# ML estimates for real and hypothetical materials (not first-principles results)

triclinic Mg<sub>6</sub>ZrTiO<sub>10</sub> (P-1, No. 2) by ML-DFT-r2SCAN => C12 90 GPa
tetragonal Sc<sub>3</sub>IrAg<sub>2</sub> (P4/mmm, No. 123) by ML-DFT-r2SCAN => figure of merit ρλ along the optimal transport axis 11 ×10⁻¹⁶ Ω m²